Predictions of a model fitted to DFT (not first-principles results):

## NaAlGeO4 (space group Pnma), carriers: electrons
ML-HSE06 with spin-orbit coupling where it matters results
electron band mass: 0.41 mₑ

## RbK2LuNb2O8 (space group P-3m1)
ML-r2SCAN results
electron band mass: 0.97 mₑ

## KCaVO4 (space group R-3)
ML-r2SCAN results
electron band mass: 9.0 mₑ

## KUBr6 (space group R-3)
ML-r2SCAN+rVV10 results
electron band mass: 8.6 mₑ

## Cs2TiO2S (space group Cmcm)
ML-r2SCAN results
electron band mass: 1.43 mₑ

## AgNi2F6 (space group P-1)
ML-r2SCAN+U results
electron band mass: 3.6 mₑ

## RbGdSe2 (space group R-3m)
ML-r2SCAN+rVV10 results
electron band mass: 0.61 mₑ

## C2H8Cl4O4S (space group P-1)
ML-r2SCAN+rVV10 results
electron band mass: 4.7 mₑ